Approximate values from a learned model for materials that may not exist (not first-principles results):

ML-r²SCAN run on Os3Bi–a-HfSiO4 interface (remark: a learned potential made the glass) finished: unrelaxed work of adhesion = 0.15 J/m^2